Within ML-r²SCAN+rVV10, tetragonal manganese lead chloride (MnPbCl4) [I41/amd] is found to have an average electron effective mass of 1.25 m_0. orthorhombic Ge1 Hg1 S4 Zn1 [Fdd2] was studied in ML-r²SCAN+rVV10, where its average electron effective mass equals 0.230 m_0. monoclinic ordered Cs0.5Na0.5OsO4 [C2/m] was studied in ML-r²SCAN, where its average electron effective mass equals 8.9 m_0. C10H4O2Se2 [P21/c] was studied in ML-r²SCAN+rVV10, where its average electron effective mass equals 3.1 m_0. Within ML-r²SCAN+U, triclinic vanadium oxide (V7O13) [P1] is found to have an average electron effective mass of 5.2 m_0. orthorhombic Ga1 Mg1 O4 P1 [Imma] was studied in ML-r²SCAN+U, where its average electron effective mass equals 0.74 m_0. Within ML-r²SCAN, triclinic beryllium gallium hafnium nitride (BeGaHfN3) [P-1] is found to have an average electron effective mass of 0.77 m_0. Within ML-r²SCAN+rVV10, monoclinic C10H14Cu2Br2N4Se2 [P21/c] is found to have an average electron effective mass of 5.3 m_0. Within ML-r²SCAN+rVV10, C8H18Ga2Cl2As2 [P21/c] is found to have an average electron effective mass of 1.41 m_0. Within ML-r²SCAN+rVV10, C22H12Cl8N6NiS2 [P-1] is found to have an average electron effective mass of 7.2 m_0. Within ML-r²SCAN+rVV10, orthorhombic ordered Rb3AuI1.5Cl0.5 [Pbca] is found to have an average electron effective mass of 0.83 m_0. tetragonal Hg5 I4 Pb4 Te3 [I41/amd] was studied in ML-r²SCAN+rVV10, where its average electron effective mass equals 0.30 m_0. Within ML-r²SCAN+U, trigonal strontium iron oxide (SrFe4O7) [P-31c] is found to have an average electron effective mass of 10.8 m_0. Within ML-r²SCAN, SrNaF4 [P-4m2] is found to have an average electron effective mass of 9.1 m_0. Within ML-r²SCAN, Na2InGaAs2H2 [P-1] is found to have an average electron effective mass of 0.177 m_0. Within ML-r²SCAN+rVV10, monoclinic Ge1 Rb2 Te4 U1 [P2/m] is found to have an average electron effective mass of 5.7 m_0.